Surrogate-model predictions

At the ML-r2SCAN+rVV10 level, a cubic Ac(110)/tetragonal MgSiAs2(101) junction (remark: this method failed a lab check: work of separation) shows an ideal work of separation of 1.87 J/m^2.
At the ML-r2SCAN+rVV10 level, a trigonal TiSe2(0001)/trigonal CaMg2N2(0001) junction (remark: this method failed a lab check: work of separation) shows an ideal work of separation of 0.83 J/m^2.
According to ML-r2SCAN+rVV10, NiAl(110) on Li3PO4(110) (lithiophosphate structure) (remark: this method failed a lab check: a work of adhesion's change between two substrates) has an ideal work of separation of 0.57 J/m^2.
At the ML-r2SCAN+rVV10 level, a rhombohedral LaCuO3(11-20)/hexagonal YSi2(10-10) junction shows an ideal work of separation of 3.25 J/m^2.
According to ML-r2SCAN+rVV10, a cubic Pd13Te3(100)/cubic KH(100) junction (remark: this method failed a lab check: work of separation) has an ideal work of separation of 1.23 J/m^2.
At the ML-r2SCAN+rVV10 level, a cubic LaMg3(100)/orthorhombic Y4C5(010) junction shows an ideal work of separation of 2 J/m^2.
According to ML-r2SCAN+rVV10, a cubic SmRh(100)/cubic Ag(111) junction has an ideal work of separation of 2.75 J/m^2.
According to ML-r2SCAN+rVV10, a rhombohedral ScCl3(0001)/hexagonal ZnO(0001)A junction has an ideal work of separation of 1.12 J/m^2.
At the ML-r2SCAN+rVV10 level, P4/nmm HfSiS(001) on P4/mmm FePt(101) shows an ideal work of separation of 1.42 J/m^2.
According to ML-r2SCAN+rVV10, a cubic ZrW2(100)/cubic Pt(110) junction has an ideal work of separation of 6.47 J/m^2.
According to ML-r2SCAN+rVV10, a cubic NdMg2(111)/tetragonal TiAlN2(001) [rock salt (100)] junction has an ideal work of separation of 1.66 J/m^2.
According to ML-r2SCAN+rVV10, I4/mmm WSi2(001) on R-3m SrNiF6(11-20) (remark: this method failed a lab check: work of separation) has an ideal work of separation of 3.78 J/m^2.
At the ML-r2SCAN+rVV10 level, an orthorhombic ScGe2(021)/hexagonal CaP(10-10) junction (remark: this method failed a lab check: work of separation) shows an ideal work of separation of 1.58 J/m^2.
At the ML-r2SCAN+rVV10 level, a hexagonal Ru7B3(11-20)/orthorhombic LiC(101) junction (remark: this method failed a lab check: work of separation) shows an ideal work of separation of 2.06 J/m^2.
According to ML-r2SCAN+rVV10, an orthorhombic NiSi(001)/orthorhombic GeAsSe(001) junction (remark: this method failed a lab check: work of separation) has an ideal work of separation of 0.86 J/m^2.
At the ML-r2SCAN+rVV10 level, P63/mmc V2AlC(0001) on Pnnm FeP2(001) (remark: this method failed a lab check: work of separation) shows an ideal work of separation of 5.01 J/m^2.